The following values are all machine-learning estimates of the named functional's results, rather than calculations or measurements. Some random noise has been added.

The segregation energy per dopant atom for an interstitial nitrogen atom placed at the NiGe-on-SiGe(001) interface (remark: an idealized interface), according to surrogate r2SCAN meta-GGA, is about -1.4 eV.
Q: What is the surrogate r2SCAN meta-GGA segregation energy per dopant atom for beryllium on the Si sublattice at an interface site in the YGa$_{6}$/Si(001) stack (remark: an idealized interface)? A: -1.9 eV.
For reference, the surrogate r2SCAN meta-GGA interface segregation energy (referenced to the dopant inside the semiconductor, negative if the best interface site attracts it) for an extra titanium atom between lattice sites at the junction of PtGa$_{2}$ and Si(111) (remark: an idealized interface) is -1.9 eV.
If surrogate r2SCAN meta-GGA is used for a single sodium interstitial at the buried interface of NiSb-covered Si(001) (remark: an idealized interface), the resulting best-site segregation energy is -1.50 eV.
With surrogate r2SCAN meta-GGA, the segregation energy per atom (most stable interface position minus a position inside the semiconductor) for boron on a host lattice site in the interfacial region of amorphous ZrO$_{1.71}$N$_{0.19}$/SiGe$_{3}$(001) (remark: an idealized interface; a learned potential made the glass) is -0.70 eV.
The entry for an interstitial nickel atom at the interface of Ge(001) with an overlayer of Mo$_{3}$Ge (remark: an idealized interface) records the surrogate r2SCAN meta-GGA interface segregation energy (referenced to the dopant inside the semiconductor, negative if the best interface site attracts it) as -2.56 eV.
For aluminum on the Si sublattice at the buried interface of Sc$_{2}$Pt (relaxed from COD 2106085)-covered Si(001) (remark: an idealized interface), surrogate r2SCAN meta-GGA gives the interfacial dopant segregation energy as -1.3 eV.
The surrogate r2SCAN meta-GGA segregation energy (final minus initial energy as the dopant leaves the semiconductor interior for the best interface site) for lithium at an interstitial site at the interface of HfRu on Si(001) (remark: an idealized interface) is -0.4 eV.
What does surrogate r2SCAN meta-GGA give for the bulk-to-interface segregation energy of the B_i defect at the plane of contact between Lu and Si(111) (remark: an idealized interface)? about -4.1 eV.
Q: What is the surrogate r2SCAN meta-GGA dopant segregation energy (best interface site relative to the semiconductor interior, negative if the interface is preferred) for a substitutional carbon atom in the interfacial region of Ni$_{2}$Ga$_{3}$/Si(110) (remark: an idealized interface)? A: -0.6 eV.
Checked the surrogate r2SCAN meta-GGA segregation energy (minimum dopant energy over interface sites minus its energy within the semiconductor) for the ZrSi$_{2}$/Ge(110) heterointerface hosting the tantalum interstitial (remark: an idealized interface) and got -2.7 eV.
Note that the surrogate r2SCAN meta-GGA segregation energy (best interface site versus semiconductor bulk, negative values favour pile-up) for the nickel interstitial at the interface of PtIn$_{2}$ (relaxed from COD 9009697) on Si(001) (remark: an idealized interface) is -1.0 eV.
For the sodium interstitial placed at the V$_{3}$Si-on-SiGe(110) interface (remark: an idealized interface), the segregation energy (negative when the best interface site is more stable than a site inside the semiconductor) at the surrogate r2SCAN meta-GGA level of theory is -1.8 eV.
Note on substitutional carbon on the Si site at the plane of contact between Hf$_{4}$CuSi$_{4}$ (relaxed from COD 7213544) and Si(001) (remark: an idealized interface): segregation energy (minimum dopant energy over interface sites minus its energy within the semiconductor) with surrogate r2SCAN meta-GGA is -1.3 eV.
